formula & space group & functional & hole mass [m_e] \\
\hline
monoclinic YTi$_{7}$In$_{3}$Fe$_{2}$O$_{22}$ & P2/c & ML-r²SCAN+U & 38 \\
monoclinic Mn$_{3}$Cr$_{3}$O$_{8}$ & C2/m & ML-r²SCAN+U & 3.8 \\